amorphous Al30Zr12.3O34.1N23.7
functional: ML-r2SCAN with HSE06's shift
remark: a learned potential made the glass; this method failed a lab check
estimated Tauc gap: 3.82 eV

ZnSe(001) contacted by Ni2B
functional: ML-r2SCAN
interfacial energy γ: 1.71 J m-2

CuNiSbSe3 in P212121
functional: ML-r2SCAN
K_0: 49.8 GPa

Sr(Sb3)F in P6_3/mmc
functional: ML-HSE06
static dielectric constant κ: 25.1

K4CdAs2 in R-3m
functional: ML-r2SCAN and r2SCAN+rVV10
ion-clamped dielectric constant: 4.72

TaSb3As4O20 in Pm
functional: ML-r2SCAN
formation energy per atom: -1.55 eV atom⁻¹

Sc8CP3S4 in R-3m
functional: ML-r2SCAN
formation energy per atom: -1.84 eV atom⁻¹

film of monoclinic YTaO4(010) on B2 ErMg(111)
functional: ML-r2SCAN+rVV10
remark: this method failed a lab check
interface separation energy: 1.67 J m-2